These calculated values have been blurred a little, so none is exact

approximate hybrid DFT (HSE06) run on monoclinic Ga₂O₃, Zn_{Ga}–Be_{Ga} (remark: the host may rearrange around Be_Ga–Zn_Ga(+1)) finished: (+/0) thermodynamic transition level above the valence band edge = 0.61 eV
approximate hybrid DFT (HSE06) run on quartz (SiO₂) (P3₂21), Hᵢ–Mg_{Si} finished: E_bind (E_F at midgap, isolated defects minus complex) = 3.29 eV
approximate hybrid DFT (HSE06) run on c-In₂O₃, Oᵢ–Mo_{In} finished: (3+/+) thermodynamic transition level above the valence band edge = 0.31 eV
approximate hybrid DFT (HSE06) run on diamond cubic Si (Fd-3m), P on Si's site next to interstitial Ni finished: E_bind ((P_{Si}–Niᵢ)[+] from P_{Si}[+] + Niᵢ[0], isolated defects minus complex) = -0.23 eV
approximate hybrid DFT (HSE06) run on 4H-SiC (P63mc), P on C's site next to S on C's site finished: E_bind ((P_{C}–S_{C})[2+] from P_{C}[+] + S_{C}[+], isolated defects minus complex) = -0.27 eV
approximate hybrid DFT (HSE06) run on monoclinic ZrO₂ (P2₁/c), Si_{Zr}–Si_{Zr} finished: (+/0) thermodynamic transition level above the valence band edge = 0.79 eV
approximate hybrid DFT (HSE06) run on rutile TiO₂ (P4₂/mnm), migration of the Ge_{Ti}–V_{Ti} pair, -4 charge state finished: [0 0 1] migration barrier = 1.32 eV
approximate hybrid DFT (HSE06) run on 2H-WS2 (P63/mmc), C on S's site next to interstitial H finished: E_bind ((C_{S}–Hᵢ)[−] from C_{S}[−] + Hᵢ[0], isolated defects minus complex) = 4.05 eV
approximate hybrid DFT (HSE06) run on AlN, V_{N}–Zr_{Al} finished: (−/2−) thermodynamic transition level above the valence band edge = 4.49 eV
approximate hybrid DFT (HSE06) run on 2H-MoS₂ (P6₃/mmc), V_{Mo}–C_{S} (remark: C_S–v_Mo(-2) can rearrange into a lower defect; C_S–v_Mo can rearrange into a lower defect) finished: (−/2−) thermodynamic transition level above the valence band edge = 1.32 eV
approximate DFT (r2SCAN) run on GeO2 (P3121), Mg migration by the interstitial mechanism, α-quartz, charge +2 finished: [0 0 1] migration barrier = 0.08 eV
approximate hybrid DFT (HSE06) run on ZnO, Na_{Zn}–Mg_{Zn} (remark: a level of Na_Zn may be missing) finished: E_bind ((Mg_{Zn}–Na_{Zn})[−] from Mg_{Zn}[0] + Na_{Zn}[−], isolated defects minus complex) = -0.61 eV
approximate hybrid DFT (HSE06) run on GaN, Fᵢ–Mg_{Ga} (remark: Mg_Ga–F_i can rearrange into a lower defect; F_i can rearrange into a lower defect) finished: E_bind ((Mg_{Ga}–Fᵢ)[2−] from Mg_{Ga}[−] + Fᵢ[−], isolated defects minus complex) = 0.02 eV
approximate hybrid DFT (HSE06) run on sapphire (Al₂O₃), Oᵢ–Ge_{Al} finished: E_bind ((Ge_{Al}–Oᵢ)[2+] from Ge_{Al}[+] + Oᵢ[+], isolated defects minus complex) = -0.37 eV
approximate hybrid DFT (HSE06) run on GaAs, Te_{As}–N_{As} (remark: the host may rearrange around N_As–Te_As(-1); at or just beyond a band edge in HSE06) finished: (+/−) thermodynamic transition level above the valence band edge = 1.51 eV
approximate DFT (r2SCAN) run on polar orthorhombic HfO₂ (Pca2₁), migration of the Mg_{Hf}–V_{Hf} pair, -6 charge state (remark: The guest and the vacancy have formal charges of one sign, so they may repel, and be kept together only by the definition) finished: [0 0 1] migration barrier = 2.25 eV